Approximate values: calculated results with some random noise added.

The entry for YS on GaN(0001) (remark: this method failed its lab check) records the approximate r2SCAN with HSE06 band edges hole barrier as about 1.88 eV.
The approximate hybrid DFT (HSE06) result for the segregation energy (from the interior of GaAs) of Cu_i at the In0.25Ga0.75As/GaAs(001) heterointerface (1.56×10¹⁴ per cm²) is about -0.1 eV.
The approximate DFT (r2SCAN) functional places the segregation energy at the deepest site for Al with Tc in solid solution (450 K) at about -0.45 eV.
Based on approximate r2SCAN (VASP, on a learned potential's structure, coarse mesh, spin orbit: True), the segregation energy per defect for a Σ11(332) grain boundary in Ir with Cl for its roomy atom and Cl for its tight atom is estimated at about -2.36 eV.
The approximate DFT (r2SCAN) value of the vacancy formation energy for diffusion of platinum-site niobium via platinum vacancies in fcc platinum (remark: The lowest form has the vacancy as far from the guest as the definition allows, so they may repel, and be kept together only by the definition) is about 0.37 eV.
This section concerns TiRu on InGaAs2(001) (remark: this method failed its lab check), whose electron barrier in approximate r2SCAN with HSE06 band edges is -0.7 eV.
The approximate HSE06 with spin–orbit coupling shift of the electron barrier for a-Ti0.50Si0.50/Si contact sample #4 with Si-site As in the film (site #5, neighbors 7 × Ti, 1 × Si) is about -0.08 eV.
Using approximate r2SCAN+rVV10 with HSE06 band edges, we find that the conduction offset (film less substrate) for the monoclinic Nb2O5(111)/cubic CaTe(100) heterointerface is about -1.90 eV.
At the approximate r2SCAN with HSE06 band edges level, the electron barrier for SrVO3 on β-Ga2O3(100) (remark: this method failed its lab check) is about 1.0 eV.
Applied to Σ7(123) Mo GB (form 2) + C_i (site 1), approximate DFT (r2SCAN) gives the segregation energy per defect as about -2.0 eV.
Density functional theory with approximate DFT (r2SCAN) puts the metastable transition level above valence band (-1/-2) for Ga on Mg's site next to N on O's site in MgO (Fm-3m) at 5.0 eV.
